Sr2CaSnS (P4/mmm) by ML-r2SCAN+rVV10 => modulus of rigidity 30.6 GPa
Ba2Ni9IrC3N (P3m1) by ML-revTPSS => estimated E_g 0.00 eV
Ag4CoAl2S7 (C2) by ML-DFT-r2SCAN (remark: without LO-TO splitting) => highest optical phonon frequency at Γ 426 cm⁻¹
As8S (P-3m1) by ML-r2SCAN+rVV10 => estimated E_g 0.00 eV
LiPd3Tc (Pm-3m) by ML-DFT-r2SCAN => estimated E_g 0.00 eV
Li5BiO (P21) by ML-DFT-r2SCAN => static ε_r 15.1
Ba2Pt4Ga3Sn (P-4m2) by ML-DFT-r2SCAN => modulus of rigidity 19.3 GPa
tetragonal LaOBr(001) with a tetragonal TaAs(103) overlayer by ML-r2SCAN+rVV10 (remark: this method failed a lab check) => work per unit area to separate the interface into two free surfaces 0.25 J/m^2
Ba7VO2(O2)7(010) slab (Cm) by ML-DFT-r2SCAN => E_vac − E_VBM 3.74 eV
SrMnH9 (Cmcm) by ML-DFT-r2SCAN (remark: without LO-TO splitting) => highest optical phonon frequency at Γ 2183 cm⁻¹
amorphous Co85B11Al4 by ML-DFT-r2SCAN (remark: a learned potential made the glass) => gravimetric density 8.37 g/cm^3
GaSb/In0.4375Al0.5625As heterojunction, (001) orientation, at the in-plane lattice constant of In0.125Al0.875Sb by ML-HSE06+SOC (remark: this method failed a lab check) => VBO (GaSb relative to In0.4375Al0.5625As) 0.64 eV
Pt3V/amorphous HfSiO4 interface by ML-DFT-r2SCAN (remark: a learned potential made the glass; this method failed a lab check) => EWF 5.07 eV
amorphous Si70La25Mn5 oxynitride with 40% N by ML-DFT-r2SCAN (remark: a learned potential made the glass) => energy of formation -2.31 eV per atom
Zr2Cd16Cu4Ir2Rh7 (Cm) by ML-DFT-r2SCAN => plasma energy ħω_p 3.17 eV
Ag4HgGe2S7 (Cc), Gd_Hg by ML-DFT-HSE06 (remark: further charges may be stable; 4f levels left out) => (+/0) CTL above the VBM 1.61 eV
TiAl3-type NbGa3(101)/rhombohedral TlBiS2(0001) Schottky contact by ML-r2SCAN+rVV10 with HSE06 band edges (remark: this method failed a lab check) => barrier height Φ_Bn -0.37 eV
Bi2Mo3S12 (P21/c), interstitial H by an ML model of the study of a defect (r2SCAN, against HSE06's band edges, with one trapped carrier's self-interaction removed) (remark: further charges may be stable) => defect formation energy at mid-gap under the most favorable growth conditions 0.91 eV
W, nickel dissolved at low concentration by ML-DFT-r2SCAN => enthalpy of solution from the pure element 1.28 eV
t-ZrO2(001) with a monoclinic TiS3(001) overlayer by ML-r2SCAN+rVV10 (remark: this method failed a lab check) => work per unit area to separate the interface into two free surfaces 0.34 J/m^2
BaHf(BO3)2 (R-3c), Hf_Ba, optimal growth conditions for forming the defect by ML-r2SCAN with HSE06 band edges (remark: further charges may be stable) => midgap formation energy 2.60 eV
TaMoAs4 (Cm) by ML-DFT-r2SCAN => bulk modulus K 143 GPa
NaHfCN3 (R3m) by ML-DFT-r2SCAN => bulk modulus K 97 GPa
amorphous Y0.9Si0.1N1.03 deposited on GaP by ML-r2SCAN with hybrid band edges (remark: a learned potential made the glass; this method failed a lab check) => conduction band discontinuity (Y0.9Si0.1N1.03 relative to GaP) 0.08 eV